| crystal | space group | case | theory | remark | result |
|---|---|---|---|---|---|
| monoclinic Pd₃Cu₂In₂ intermetallic | C2/m | - | ML-r²SCAN | - | bulk modulus 139 GPa |
| CuLuS2 | I-42d | Mg on Lu's site, in the growth that favours it most | ML-r2SCAN with HSE06 band edges | further charges may be stable | formation energy ΔEf with the Fermi level at the center of the bandgap -0.14 eV |
| triclinic Ba₈Cd₄Sb₆O₃ | P1 | antimony vacancy defect | ML-DD-RSH-CAM | further charges may be stable | (+/0) thermodynamic transition level above the valence band edge 0.99 eV |
| cubic Pd | Pm3̄n | migration of the palladium vacancy, path: the easiest | ML-r2SCAN on a learned potential's paths | - | Em 0.82 eV |
| fcc Ag | - | isolated Ga impurity | ML-r²SCAN | - | solution energy relative to the elemental solute -0.03 eV |
| R3̄m Ba₃V₂O₈(0001) deposited on P4/nmm SnO(001) | - | - | ML-r2SCAN+rVV10 | this method failed a lab check | work per unit area to separate the interface into two free surfaces 0.23 J/m² |
| interface of In₀.₂₅Al₀.₇₅As₀.₄₃₇₅Sb₀.₅₆₂₅ with Al₀.₅Ga₀.₅As₀.₂₅Sb₀.₇₅, coherently strained to (001)-oriented GaSb | - | - | ML-HSE06 + SOC | this method failed a lab check | Ev(In₀.₂₅Al₀.₇₅As₀.₄₃₇₅Sb₀.₅₆₂₅) - Ev(Al₀.₅Ga₀.₅As₀.₂₅Sb₀.₇₅) -0.25 eV |
| monoclinic sodium beryllium titanium selenide Na₂BeTiSe₄ | C2/c | - | ML-r2SCAN, averaged at 300 K, over all directions | - | average hole effective mass 0.82 mₑ |
| melt-quenched amorphous PSnGeOx (P:Sn:Ge = 70:18:12) | - | - | ML-r2SCAN+rVV10 | a learned potential made the glass | elastic modulus 59 GPa |
| single-layer MoSe₂ with an amorphous Al₀.₆Zr₀.₄O₁.₄₆N₀.₁₆ overlayer | - | - | ML-r2SCAN with hybrid band edges | a learned potential made the glass; this method failed a lab check | Ec(Al₀.₆Zr₀.₄O₁.₄₆N₀.₁₆) - Ec(MoSe₂) 1.60 eV |
| Sm2ZnS4 | Pnma | (121) surface | ML-r²SCAN | - | surface formation energy 0.68 J/m² |
| melt-quenched amorphous In–Sb–Te–Se (23 at.% In, 34 at.% Sb, 28 at.% Te and 15 at.% Se) | - | - | ML-r2SCAN+rVV10 | a learned potential made the glass | ΔE_form -0.15 eV per atom |